Rough figures, taken from calculations and perturbed at random

formula  symmetry  system  method  binding energy (positive if they attract) (Al_Hf(-1) + Al_Hf(-1) → Al_Hf–Al_Hf(-2)) [eV]
monoclinic HfO₂  No. 14  Al-Al pair (Al_Hf–Al_Hf)  approximate DFT-HSE06  -0.51